Machine-learning estimates:

Compound; Theory; Valence offset (film less substrate) [eV]
Pm3̄m Ca₃BiN(110)/P6₃/mmc molybdenum ditelluride (0001) interface; ML-r2SCAN+rVV10 with HSE06 band edges; 1.24
Fm3̄m strontium oxide (100)/I4₁/amd zirconium silicate (110) interface; ML-r2SCAN+rVV10 with HSE06 band edges; 2.44